Surrogate-model predictions

compound & theory & remark & work of separation W$_{sep}$ [J/m²] \\
\hline
trigonal Sb$_2$Te(0001) covered by tetragonal Hf$_3$Si$_2$(100) & ML-estimated r2SCAN+rVV10 & - & 2.05 \\
Cmcm Fe3Al2Si4(010) on Fm-3m RbI(110) & ML-estimated r2SCAN+rVV10 & this method failed a lab check: work of separation & 0.46 \\
trigonal IrGe$_4$(0001) covered by fcc Co(110) & ML-estimated r2SCAN+rVV10 & - & 3.47 \\
hexagonal ZnO(10$\bar{1}$0) covered by β-BaCu$_4$S$_3$(010) & ML-estimated r2SCAN+rVV10 & - & 0.78 \\
hexagonal Ta$_4$AlC$_3$(0001) covered by rutile RuO$_2$(101) & ML-estimated r2SCAN+rVV10 & - & 4.91 \\
Fm-3m Al(100) on P4132 Ta3Al2C(110) & ML-estimated r2SCAN+rVV10 & - & 3.3 \\
cubic GaN(110) covered by monoclinic Ta$_2$O$_5$(110) & ML-estimated r2SCAN+rVV10 & - & 1.42 \\
post-perovskite CaPtO$_3$(001) covered by orthorhombic Au$_2$O$_3$(110) & ML-estimated r2SCAN+rVV10 & - & 1.93 \\